compound	symmetry	case	theory	result
HfB₂Ge	Amm2	(001) surface plane	ML-BEEF-vdW, on RPBE's structures	ΔE_OH* (BEEF-vdW) 0.01 eV
Ba₃Y₄Sc₂Te₁₂	P1̄	(11̄2) surface plane	ML-r2SCAN	adsorption energy of CO calculated with the r²SCAN functional -0.71 eV
AgFeO₂	R3̄m	(011̄2) surface plane	an ML model of the study of adsorption in HSE06 (starting from r²SCAN's structures)	energy of adsorption of OH from the Heyd–Scuseria–Ernzerhof (HSE06) functional 1.65 eV
PrNiO₃	Fm3̄	(201) surface plane	an ML model of the study of adsorption in HSE06 (starting from r²SCAN's structures)	HSE06 adsorption energy of O 2.53 eV
SnTe₂	P2₁2₁2₁	(013) surface plane	ML-RPBE	hydrogen adsorption energy calculated with the RPBE functional 0.26 eV
LaSc2Ni7Sn6	Cm	(112) surface	ML-r2SCAN	r2SCAN-calculated hydrogen adsorption energy ΔE_H -0.76 eV
Si2BiIrPd5	P63/mmc	(10-13) surface	ML-RPBE	*CO adsorption energy ΔE from RPBE -1.71 eV
LaMn4Al8	C2/m	(11-1) surface	ML-RPBE	oxygen adsorption energy calculated with the RPBE functional -1.55 eV
Sr8Sn2Ge	C2/m	(130) surface	an ML model of the study of adsorption in HSE06 (starting from r²SCAN's structures)	HSE06 adsorption energy of H -0.81 eV
Y₃Ge	P4₂/n	(001) surface plane	an ML model of the study of adsorption in HSE06 (starting from r²SCAN's structures)	energy of adsorption of H₂O from the Heyd–Scuseria–Ernzerhof (HSE06) functional -1.14 eV
HfZr₂Sc₄Tc₂N₉	Immm	(001) surface plane	ML-RPBE	*CO adsorption energy ΔE from RPBE -1.28 eV
Ti₃CuN	Cmcm	(311) surface plane	ML-RPBE	hydrogen adsorption energy calculated with the RPBE functional -1.00 eV